According to ML-r2SCAN with HSE06 band edges, Ag at an interstitial site in MgTi₂O₅ (magnesium dititanate) (#63) (in the growth that favours it most) (remark: further charges may be stable) has a formation energy with Fermi level in mid gap of 1.62 eV.

According to ML-r2SCAN+rVV10, the SiGa₄Po₇(101̄3) surface (#164) has a work function of 4.52 eV.

According to an ML model of a dielectric-dependent hybrid + spin-orbit coupling, the Ca₀.₅Pb₀.₅Zr₀.₅Hf₀.₅O₃/SrHfO₃ heterojunction, strained to PbZrO₃ (001) (remark: this method failed a lab check) has a hole barrier from the first layer into the second of 1.38 eV.

At the ML-r2SCAN+rVV10 level, CeH₂I₆ (#2) shows an energy of formation of -0.72 eV per atom.

At the ML-hybrid DFT (HSE06) level, ScMoO₄ (#13) shows a predicted band gap of 1.51 eV.

At the ML-r2SCAN with HSE06's shift level, amorphous silicon aluminum zinc oxide (Al/(Si+Al+Zn) = 0.25, Zn/(Si+Al+Zn) = 0.15) (remark: a learned potential made the glass; this method failed a lab check) shows a predicted Tauc gap of 5.31 eV.

At the ML-TASK level, Ba2MgWO6 (Fm-3m) shows a predicted band gap of 3.79 eV.

At the ML-DFT (r2SCAN) level, the K–Au antisite pair in KAuO₂ (potassium aurate) (#166) (charge: 0) shows an energy to exchange two nearby atoms of 3.95 eV.